Estimates for ideal, clean interfaces

Formula & Method & Remark & Work of separation [J/m²] \\
\hline
tetragonal WB(001)/hexagonal Mg(10$\bar{1}$1) interface & estimated r2SCAN+rVV10 & - & 2.54 \\
Mg(0001) on SiO2(100) (rutile structure) & estimated r2SCAN+rVV10 & this method failed a lab check: a work of adhesion's change between two substrates & 0.47 \\
AlF$_3$(01$\bar{1}$2) (rhombohedral trifluoride structure) covered by Ca(001) & estimated r2SCAN+rVV10 & this method failed a lab check: a work of adhesion's change between two substrates & 1.09 \\
β′-TaRu(101)/cubic Yb(110) interface & estimated r2SCAN+rVV10 & - & 2.25 \\
tetragonal Mo$_2$B(101)/defect chalcopyrite ZnAl$_2$Se$_4$(100) interface & estimated r2SCAN+rVV10 & this method failed a lab check: work of separation & 1.56 \\
P4/mmm NbRu(101) on P21/c Ca3WO6(001) & estimated r2SCAN+rVV10 & this method failed a lab check: work of separation & 2.09 \\
cubic GeTe(100)/tetragonal BaHfN$_2$(001) interface & estimated r2SCAN+rVV10 & - & 0.71 \\
Ti-terminated Ti$_2$AlC(0001) (211 MAX structure) covered by Cu$_3$Au(111) & estimated r2SCAN+rVV10 & this method has passed no lab check, and failed one on pairs that react & 4.12 \\